formula	symmetry	method	maximum shear piezoelectric coefficient d [pC/N]
CoFeSn<sub>2</sub>O<sub>6</sub>	R3, rhombohedral	ML-r²SCAN+U and HSE06	5
ZnGaBTe3Se	P1	ML-r²SCAN+rVV10 and r²SCAN	5
Sr<sub>3</sub>SnTe<sub>4</sub>Ir<sub>4</sub>Se<sub>24</sub>	P312, trigonal	ML-r²SCAN and HSE06	11
NbAgAs<sub>6</sub>O<sub>16</sub>	Cm, monoclinic	ML-r2SCAN meta-GGA	20
NaYMgWO<sub>6</sub>	Pc, monoclinic	ML-r2SCAN meta-GGA	5
MgAlON	Pca2<sub>1</sub>, orthorhombic	ML-r2SCAN meta-GGA	12
CaIn2TiO6	R3	ML-r2SCAN meta-GGA	15
CoNi<sub>2</sub>SiO<sub>4</sub>	Cm, monoclinic	ML-r²SCAN+U and HSE06	15
MgBe<sub>2</sub>ZnSe<sub>4</sub>	C2, monoclinic	ML-r2SCAN meta-GGA	2.2
Li<sub>9</sub>Hf<sub>2</sub>ZrAl<sub>3</sub>O<sub>15</sub>	P1, triclinic	ML-r2SCAN meta-GGA	8
TiGe<sub>53</sub>	F-43m, cubic	ML-r2SCAN meta-GGA	1.5
CaMnIrO<sub>6</sub>	P312, trigonal	ML-r²SCAN+U and HSE06	4
Tl2ZnGeS4	I-42m	ML-r²SCAN+rVV10 and r²SCAN	26
Tb<sub>3</sub>WO<sub>6</sub>(BO<sub>3</sub>)	P6<sub>3</sub>, hexagonal	ML-r2SCAN meta-GGA	8
Ca<sub>3</sub>Gd<sub>4</sub>O<sub>9</sub>	R3, rhombohedral	ML-r²SCAN and HSE06	13
CaMo<sub>2</sub>TeO<sub>9</sub>	P2<sub>1</sub>, monoclinic	ML-r2SCAN meta-GGA	28
Zn2ThO4	P4322	ML-r2SCAN meta-GGA	1.4
CuIn<sub>2</sub>SnO<sub>6</sub>	R3, rhombohedral	ML-r²SCAN+U and HSE06	10
KBi<sub>4</sub>Cl<sub>13</sub>	I-4, tetragonal	ML-r2SCAN meta-GGA	32
Y<sub>3</sub>Au<sub>3</sub>Sb<sub>4</sub>	I-43d, cubic	ML-r2SCAN meta-GGA	21
CsPO<sub>2</sub>N<sub>2</sub>Ga<sub>4</sub>	P4<sub>3</sub>2<sub>1</sub>2, tetragonal	ML-r2SCAN meta-GGA	1.9
Dy<sub>3</sub>WO<sub>6</sub>(YO<sub>3</sub>)	P6<sub>3</sub>, hexagonal	ML-r2SCAN meta-GGA	7
VGa3Se8	P1	ML-PBEsol+U	19
BaSn<sub>2</sub>As<sub>2</sub>	P4<sub>2</sub>mc, tetragonal	ML-r²SCAN+rVV10 and r²SCAN	2.5
MgMnGa<sub>4</sub>O<sub>8</sub>	C2, monoclinic	ML-r²SCAN and HSE06	2.5
Ba<sub>3</sub>Ra<sub>9</sub>Y<sub>4</sub>Lu<sub>12</sub>O<sub>36</sub>	Ccc2, orthorhombic	ML-r2SCAN meta-GGA	3
ZnHg<sub>3</sub>Se<sub>4</sub>	P-43m, cubic	ML-r2SCAN meta-GGA	15
La<sub>6</sub>Hf<sub>6</sub>Ta<sub>2</sub>Ga<sub>2</sub>O<sub>29</sub>	Cmc2<sub>1</sub>, orthorhombic	ML-r2SCAN meta-GGA	8
LiCdAlTe<sub>3</sub>	Cm, monoclinic	ML-r²SCAN+rVV10 and r²SCAN	6
Ca<sub>11</sub>Au<sub>4</sub>F<sub>16</sub>	Cm, monoclinic	ML-r2SCAN meta-GGA	8
NaNO3	R3c	ML-r2SCAN meta-GGA	23
Al<sub>7</sub>ScP<sub>8</sub>	F-43m, cubic	ML-r²SCAN+rVV10 and r²SCAN	1.0